Rough figures, taken from calculations and perturbed at random

- diamond (carbon), defect pair of B at a substitutional site and Mg at a substitutional site: approximate HSE06 (0/−1) CTL above the VBM 2.13 eV
- hexagonal lanthanum sesquioxide (space group P-3m1), defect pair of substitutional Al on the La site and substitutional Ge on the La site: approximate HSE06 (+1/−1) CTL above the VBM 3.76 eV
- α-quartz SiO2 (space group P3221), interstitial Cu: approximate HSE06 (remark: the host may rearrange around Cu_i(-1)) (+1/−1) CTL above the VBM 5.63 eV
- corundum (aluminum(III) oxide), defect pair of substitutional C on the Al site and substitutional Cl on the O site: approximate HSE06 (remark: C_Al–Cl_O(-2) can rearrange into a lower defect; C_Al–Cl_O(-2) has rearranged away from the named sites; C_Al–Cl_O(-3) has rearranged away from the named sites; C_Al–Cl_O can rearrange into a lower defect) (−2/−3) CTL above the VBM 6.53 eV
- bixbyite diindium trioxide (space group Ia-3), defect pair of substitutional Zn on the In site and an interstitial F atom: approximate HSE06 (remark: Zn_In–F_i(0) can rearrange into a lower defect; the host may rearrange around Zn_In–F_i(0); Zn_In–F_i can rearrange into a lower defect) (0/−1) CTL above the VBM 1.43 eV
- zinc-blende gallium monophosphide (space group F-43m), defect pair of substitutional Zn on the Ga site and a Ga vacancy: approximate HSE06 (remark: Zn_Ga–v_Ga(-1) can rearrange into a lower defect; the host may rearrange around Zn_Ga–v_Ga(-1); the host may rearrange around Zn_Ga–v_Ga(-2); Zn_Ga–v_Ga can rearrange into a lower defect) (−1/−2) CTL above the VBM 0.56 eV
- baddeleyite-type hafnium(IV) oxide, defect pair of substitutional Ti on the Hf site and substitutional Zr on the Hf site: approximate HSE06 (0/−1) CTL above the VBM 3.91 eV
- zinc-blende InP (space group F-43m), O on P's site: approximate HSE06 (+1/0) CTL above the VBM 1.21 eV
- 4H-carborundum (space group P6$_{3}$mc), defect pair of substitutional O on the C site and substitutional Sc on the Si site: approximate HSE06 (0/−1) CTL above the VBM 3.43 eV
- hafnium zirconate (HfZrO$_{4}$) (space group Pc), defect pair of substitutional N on the O site and substitutional N on the O site, ordered alloy: approximate HSE06 (+3/+2) CTL above the VBM 1.87 eV
- cubic yttrium sesquioxide (space group Ia-3), defect pair of substitutional Ca on the Y site and substitutional Ge on the Y site: approximate HSE06 (remark: some electrons of Ca_Y–Ge_Y(-3) may be the host's own) (−2/−3) CTL above the VBM 5.76 eV
- m-zirconium(IV) oxide, defect pair of substitutional C on the O site and an O vacancy: approximate HSE06 (remark: C_O–v_O(+8) is lower with its parts further apart; the host may rearrange around C_O–v_O(+8); C_O–v_O(+8) may not be converged; C_O–v_O(+6) may not be converged) (+8/+6) CTL above the VBM 1.3 eV